Estimates only: a machine-learned model predicted what each named method would give, and no value below is a calculation or measurement. Some random noise has been added.

For a pair made of a Cu substitutional on Ge and a Sb substitutional on Ge (Cu<sub>Ge</sub>–Sb<sub>Ge</sub>) in zinc-blende GeSi (F-43m, no. 216, ordered alloy), surrogate HSE gives the binding energy (neutral pair from neutral constituents, positive if bound) as about 1.1 eV.
For a system consisting of the P<sub>N</sub>–P<sub>N</sub> complex in alpha-GaN, the surrogate HSE binding energy (positive if they attract) (between neutral defects) is about 0.20 eV.
Within the surrogate r²SCAN approximation, the relaxed separation energy per unit area for the NiAl(110)/TaN(110) (rock salt type) interface after the addition of 1/4 ML of boron (remark: not checked against measurements) takes the value 2.9 J/m².
Based on surrogate r²SCAN+rVV10, the relaxed separation energy per unit area for an overlayer of NiAl(110) on molybdenum disilicide-type WSi₂(001) with 3.6e14 atoms/cm² of fluorine at the buried interface (remark: this method has passed no lab check, and failed one on pairs that react) is estimated at 1.64 J/m².
Entry for the dopant-decorated vacancy Mg3SiV in α-Ge: surrogate HSE total neutral-cluster binding energy = 3.2 eV.
For substitutional tellurium on the Se site and phosphorus occupying one Se site side by side in monolayer WSe₂, the pair binding energy (neutral charge states, negative if unbound) expected from surrogate HSE is about 0.66 eV.
The surrogate HSE functional places the pair binding energy (neutral charge states, negative if unbound) for an added oxygen atom on top of the layer next to bromine at a site normally held by Se in monolayer MoSe₂ at 1.2 eV.
Next is platinum at an interstitial site at the Ge(001) face beneath a layer of ZrGe (FeB type) (remark: an idealized interface), where surrogate r²SCAN puts the interfacial segregation energy (energy at the preferred interface site, taking the semiconductor interior as zero) at -3.0 eV.
The surrogate r²SCAN relaxed work of separation (cost per unit area of detaching the film, with the impurity on the more favourable face) for B-terminated aluminium diboride-type AlB₂(0001) coated with Al(111), with hydrogen at 10.7 atoms per nm² at the boundary (remark: not checked against measurements) is 0.85 J/m².
The surrogate r²SCAN+rVV10 result for the work of separation (relaxed, with the impurity staying on whichever surface gives the lower energy) of Cr(110) in contact with rock salt-type VN(110) across an interface containing 1.3e15 nitrogen atoms per square centimetre (remark: this method has passed no lab check, and failed one on pairs that react) is about 2.3 J/m².
[surrogate HSE] The overall cluster binding energy (all species neutral, positive when more stable than the fully separated parts) for a vacant site bordered by one Be and one Mg in substitutional positions in diamond-cubic Ge (Fd-3m) is 2.4 eV.
In the case of interstitial hydrogen held at the dopant-decorated vacancy BiV in diamond-cubic germanium (remark: all defects neutral), the stepwise interstitial binding energy from surrogate HSE is about 2.0 eV.
The surrogate r²SCAN number for the dopant segregation energy of the ZrSi₂/Ge(111) heterointerface hosting an extra nickel atom between lattice sites (remark: an idealized interface) is -1.93 eV.
Method: surrogate HSE; property: pair binding energy for neutral pair from neutral constituents (positive if bound); structure: a Sb–Pt defect pair ($\mathrm{Sb_{Ga}}$–$\mathrm{Pt_{i}}$) in InGaZnO$_4$ (indium gallium zinc oxide) (P2/m, no. 10, ordered mixed crystal); value: about 0.2 eV.
With surrogate r²SCAN, the segregation energy (minimum dopant energy over interface sites minus its energy within the semiconductor) for the B_Ge substitutional defect at the plane of contact between amorphous TiₓZr₁₋ₓO₂ (x = 0.8) and Ge(001) (remark: an idealized interface; a learned potential made the glass) is about -2.0 eV.
The surrogate r²SCAN data give the energy of segregation (dopant at the optimal interface site minus dopant in the semiconductor) for a substitutional tellurium atom at the Ge(111) face beneath a layer of Ti₃Ir (remark: an idealized interface) as -2.07 eV.
